This document contains no calculations or measurements, only machine-learned estimates of what each named method would give. Some random noise has been added.

For substitutional Au on the La site adjacent to Sn substituting for La in La2O3 (P-3m1), ML-HSE06 gives the pairing energy (isolated neutral defects minus neutral pair, positive if bound) as 3.60 eV.
In the ML-HSE06 description of the Pt interstitial directly beside one S atom in an interstitial position in Si2N2O, the neutral binding energy (referenced to the two isolated neutral defects, positive if pairing is favoured) is 3.84 eV.
According to ML-HSE06, the defect-defect binding energy for In2O3 (Ia-3) with a single O vacancy sitting right next to Zr at an interstitial site (remark: all defects neutral) equals 0.69 eV.
According to ML-HSE06, the pair binding strength (energy by which the neutral pair lies below its separate neutral constituents) for the nearest-neighbour configuration of the Fe_i defect and one Mo atom in an interstitial position in WSe2 (P63/mmc) equals 1.70 eV.
In the ML-HSE06 description of the nearest-neighbour configuration of Bi substituting for In and the Te_O substitutional defect in bixbyite In2O3, the pair binding strength (energy by which the neutral pair lies below its separate neutral constituents) is -0.13 eV.
In the case of the nearest-neighbour configuration of Si substituting for O and one Ca atom in place of a host Ce atom in fluorite CeO2, the pair binding energy (energy of the isolated neutral defects minus that of the neutral pair) from ML-HSE06 is about 2.0 eV.
Based on ML-HSE06, the pair binding energy (energy of the isolated neutral defects minus that of the neutral pair) for a single Ta interstitial directly beside the Fe-on-Ga substitution in GaAs (F-43m) is estimated at 2.18 eV.
Our ML-HSE06 estimate of the pair stabilization energy (energy saved by combining two neutral defects into a neutral complex) for Sc at an interstitial site and the N-on-O substitution in adjacent positions in the rhombohedral LaAlO3 lattice is about 4.3 eV.
According to ML-HSE06, the complex binding energy (sum of the two neutral formation energies minus that of the neutral pair) for the 1NN complex of substitutional C on the O site with an extra Au atom between lattice sites in In2O3 (Ia-3) equals 1.1 eV.
With the ML-HSE06 functional, the binding energy (cost of moving the two defects far apart, all species neutral) for a pair of adjacent defects in bulk hexagonal BN comprising the Ti_i defect and the H interstitial works out to 2.9 eV.
For the pairing energy (isolated neutral defects minus neutral pair, positive if bound) for a defect pair in BN (P63/mmc) with S substituting for N next to interstitial Mn, the ML-HSE06 value is 1.2 eV.
With the ML-HSE06 functional, the neutral-state binding energy for a complex of an extra Ag atom between lattice sites and interstitial Cl at nearest-neighbour separation in diamond works out to 4.7 eV.
